Surrogate-model predictions

ML-estimated DFT-HSE06 gives Nb on Si's site next to Si on N's site in β-Si3N4 (P63/m) (remark: shallow levels aren't counted) a (3-/4-) charge transition level above the VBM of 5.66 eV.
surrogate DFT-HSE06 predicts that the (N$_{\mathrm{O}}$–Li$_{\mathrm{Y}}$) defect complex in cubic O$_{3}$Y$_{2}$ (Ia$\bar{3}$, no. 206) (remark: shallow levels aren't counted) has a (2-/3-) charge transition level below the CBM of 2.12 eV.